# Output of a DFT surrogate for known or invented materials (not first-principles results)

ML-r²SCAN+rVV10 and r²SCAN run on LaLiTe3Zn (#15) finished: effective LO phonon energy ħω_LO = 21.9 meV
ML-r²SCAN shifted to the HSE06 gap run on langasite-type Ga5GeLa3O14 finished: birefringence Δn at 589 nm = 0.0214
ML-r²SCAN+U run on MnO4Zn3 (#31), 300 K finished: frequency at 50% cumulative lattice thermal conductivity = 67.2 cm^-1
ML-r²SCAN run on HfNiPd4Si2 (#187) finished: √⟨v_F²⟩ = 4.55 ×10⁵ m/s